Estimated by a model fitted to DFT

According to surrogate HSE06, interstitial Cr next to interstitial Si in diamond cubic Si (Fd-3m) (remark: shallow levels aren't counted) has a thermodynamic charge transition level (+2/+1) from the valence band of 0.07 eV.

At the estimated HSE06 level, C on Ga's site next to Ga on As's site in zinc-blende GaAs (F-43m) (remark: shallow levels aren't counted) shows a transition level above valence band (0/-1) of 0.47 eV.

According to ML-predicted HSE06, a nearest-neighbor pair of interstitial N and N replacing an O atom in monoclinic HfO2 (remark: shallow levels aren't counted) has a transition level above valence band (+1/0) of 2.42 eV.

According to estimated HSE06, the Ga_O-Mg_Zr complex in monoclinic ZrO2 (P21/c) (remark: shallow levels aren't counted) has a transition level above valence band (+1/-1) of 3.36 eV.

At the ML-estimated HSE06 level, substitutional Be on the Si sublattice beside B in place of one Si atom in β-Si3N4 (P63/m) (remark: shallow levels aren't counted) shows a ε(-2/-3) above the valence band maximum of 2.62 eV.

At the ML-estimated HSE06 level, As on Si's site next to Y on Zr's site in zircon (ZrSiO4) (remark: shallow levels aren't counted) shows a transition level above valence band (+1/0) of 0.01 eV.

According to ML-estimated HSE06, P occupying one Al site as a nearest neighbour of I at a site normally held by O in α-Al2O3 (remark: shallow levels aren't counted) has a transition level above valence band (-3/-5) of 7.94 eV.

At the ML-HSE06 level, H at an interstitial site and the Cl_i defect on neighbouring sites in 4H-SiC (remark: shallow levels aren't counted) shows a 0/-2 level relative to the VBM of 3.09 eV.

According to ML-HSE06, Be on the C site paired with substitutional Se on the C sublattice in C (Fd-3m) (remark: shallow levels aren't counted) has a 0/-1 charge-state transition energy above the VBM of 4.44 eV.

According to estimated HSE06, one K atom in an interstitial position and a single N interstitial side by side in wurtzite AlN (remark: shallow levels aren't counted) has a E(0/-2) − E_VBM of 4.38 eV.

According to ML-estimated HSE06, a complex of a Br atom occupying an O site and a C_O substitution in hafnon, HfSiO4 (remark: shallow levels aren't counted) has a transition level above valence band (+1/0) of 3.39 eV.

At the ML-HSE06 level, the Ge_Ca-Mo_Ca pair in fluorite CaF2 (remark: shallow levels aren't counted) shows a thermodynamic charge transition level (+4/+3) from the valence band of 3.55 eV.

At the ML-HSE06 level, Y on Sn's site next to interstitial Co in rutile SnO2 (remark: shallow levels aren't counted) shows a +2/+1 ionization level above the VBM of 0.93 eV.

At the ML-HSE06 level, Ga in place of one Mo atom next to La at a Mo site in molybdenite (MoS2) (P63/mmc) (remark: shallow levels aren't counted) shows a transition level above valence band (-2/-3) of 1.22 eV.

According to ML-predicted HSE06, C replacing an O atom next to Si on the La site in rhombohedral LaAlO3 (remark: shallow levels aren't counted) has a thermodynamic charge transition level (-1/-3) from the valence band of 4.94 eV.

According to ML-estimated HSE06, N on O's site next to Sn on Zn's site in crystalline InGaZnO4, with Ga and Zn ordered in rows (remark: shallow levels aren't counted) has a transition level above valence band (+5/+4) of 0.22 eV.

According to ML-predicted HSE06, the Li_B-V_B pair in h-BN (remark: shallow levels aren't counted) has an energy of the +1/0 transition above the valence band top of 0.94 eV.

According to ML-predicted HSE06, Ga occupying one In site directly beside N at an interstitial site in bixbyite In2O3 (Ia-3) (remark: shallow levels aren't counted) has a thermodynamic +3/+2 level above the valence band of 0.59 eV.

At the surrogate HSE06 level, Li in place of one Si atom paired with a F_i interstitial in quartz (SiO2) (P3221) (remark: shallow levels aren't counted) shows a ε(-2/-3) − E_V of 4.84 eV.

At the estimated HSE06 level, In occupying one Ge site in the first coordination shell of substitutional F on the O site in rutile GeO2 (remark: shallow levels aren't counted) shows a thermodynamic charge transition level (+1/0) from the valence band of 0.05 eV.

According to ML-predicted HSE06, a defect pair of a Li-on-Si substitution and an interstitial vanadium atom in sinoite (Si₂N₂O) (remark: shallow levels aren't counted) has an E(−/2−) - E_VBM of 3.28 eV.

At the ML-HSE06 level, a vacancy on the Cd site beside Be at a Cd site in zinc-blende CdTe (remark: shallow levels aren't counted) shows a location of ε(0/-2) above the valence band edge of 0.61 eV.

According to surrogate HSE06, a Ge_Hf substitution beside Fe on the Zr site in HfZrO4 (Pc) (an ordered alloy) (remark: shallow levels aren't counted) has a thermodynamic +2/+1 level above the valence band of 0.5 eV.